Surrogate-model predictions

LaPt2(110) [Fd-3m]/AlGaN2(100) [Pmc21] [wurtzite (11-20)] interface / surrogate r2SCAN+rVV10 (remark: this method failed a lab check: work of separation) / work of interfacial separation 2.15 J/m²
Al(110) [Fm-3m]/Fe4N(110) [Pm-3m] interface / surrogate r2SCAN+rVV10 / work of interfacial separation 4.63 J/m²
CoAl(110) [Pm-3m]/Lu2Ti2O7(110) [Fd-3m] interface / surrogate r2SCAN+rVV10 (remark: this method failed a lab check: work of separation) / work of interfacial separation 1.06 J/m²
Pd(111) [Fm-3m]/CaCl2(110) [Pnnm] interface / surrogate r2SCAN+rVV10 (remark: this method failed a lab check: work of separation) / work of interfacial separation 0.63 J/m²
ZrRh3(111) [Pm-3m]/ScPt(111) [Pm-3m] interface / surrogate r2SCAN+rVV10 / work of interfacial separation 3.5 J/m²
Bi2Ir2O7(111) [Fd-3m]/PbS(111) [Fm-3m] interface / surrogate r2SCAN+rVV10 (remark: this method failed a lab check: work of separation) / work of interfacial separation 0.67 J/m²
Fm-3m ScSe(100) on R-3m NaRhO2(10-14) / surrogate r2SCAN+rVV10 (remark: this method failed a lab check: work of separation) / work of interfacial separation 2.22 J/m²
MgAg(100) [Pm-3m]/Li2O(111) [Fm-3m] interface / surrogate r2SCAN+rVV10 (remark: this method failed a lab check: work of separation) / work of interfacial separation 0.49 J/m²
Ce2N2Se(01-11) [P-3m1]/Sr2ZnN2(001) [I4/mmm] interface / surrogate r2SCAN+rVV10 / work of interfacial separation 0.92 J/m²
TiPtGe(100) [F-43m]/AlGaAs2(001) [P-4m2] [zincblende (100)] interface / surrogate r2SCAN+rVV10 / work of interfacial separation 2.1 J/m²
Fm-3m Pd(110) on I4/m CsAgO(110) / surrogate r2SCAN+rVV10 (remark: this method failed a lab check: work of separation) / work of interfacial separation 1.08 J/m²
Au(001) bonded to Mg-terminated KMgF3(001) (cubic perovskite structure) / surrogate r2SCAN+rVV10 (remark: this method failed a lab check: a work of adhesion's change between two substrates) / work of separation (WoS) 0.52 J/m²
Pm-3m TmTl(111) on R-3m PtTe(0001) / surrogate r2SCAN+rVV10 / work of interfacial separation 1.86 J/m²
Nb5N6(10-12) [P63/mcm]/CaF2(111) [Fm-3m] interface / surrogate r2SCAN+rVV10 (remark: this method failed a lab check: work of separation) / work of interfacial separation 0.93 J/m²
CoGa3(001) [P42/mnm]/V(110) [Im-3m] interface / surrogate r2SCAN+rVV10 / work of interfacial separation 3.95 J/m²
Cmce Ga(111) on P-3m1 Ge2Sb2Te5(0001) / surrogate r2SCAN+rVV10 (remark: this method failed a lab check: work of separation) / work of interfacial separation 0.58 J/m²